Learned estimates of DFT results for real and hypothetical materials:

Formula & Symmetry & Theory & Static relative permittivity \\
\hline
rhombohedral CdCrF6 & R-3, rhombohedral & ML-r2SCAN+U and HSE06 & 6.8 \\
ZrCO4 & P-1 & ML-r2SCAN & 11.4 \\
monoclinic MgCuO2 & C2/m, monoclinic & ML-PBE0 & 10.6 \\
Mg2Fe3TeAs2O14 & P-1 & ML-r2SCAN+U and HSE06 & 11.2 \\